Surrogate-model predictions

monoclinic HfO2 [P21/c], Be on Hf's site next to interstitial vanadium (V, which isn't a vacancy); ML-predicted HSE; E_bind (positive = bound) for neutral pair from neutral constituents 7.03 eV
zinc blende Si0.5Ge0.5 [F-43m], gold replacing silicon next to ruthenium replacing silicon, an ordered alloy; ML-HSE (remark: shallow levels aren't counted); trap level E_t − E_v (-2/-1) 1.02 eV
α-quartz SiO2 [P3221], C on Si's site next to Sr on Si's site; ML-predicted HSE; E_bind (positive = bound) for C_{Si}^{×} + Sr_{Si}^{•} -> (C_{Si}–Sr_{Si})^{•} 1.99 eV
Mg1 O1 [Fm-3m], boron replacing magnesium next to copper replacing magnesium; ML-estimated HSE (remark: shallow levels aren't counted); trap level E_t − E_v (-1/0) 6.03 eV
CuAu-I ordered In0.5Ga0.5As [P-4m2], tellurium replacing arsenic next to tungsten replacing indium, an ordered alloy; ML-HSE; E_bind (positive = bound) for neutral pair from neutral constituents -0.05 eV
4H-SiC [P63mc], Y on C's site next to interstitial Cl; ML-HSE (remark: shallow levels aren't counted); trap level E_t − E_v (+2/+3) 0.29 eV
HfSiO4 [I41/amd], Na on Si's site next to interstitial H; surrogate HSE (remark: shallow levels aren't counted); trap level E_t − E_v (0/+1) 1.18 eV
beta-Ga2O3, phosphorus replacing oxygen next to scandium replacing gallium; ML-estimated HSE (remark: shallow levels aren't counted); trap level E_t − E_v (+1/+3) 1.9 eV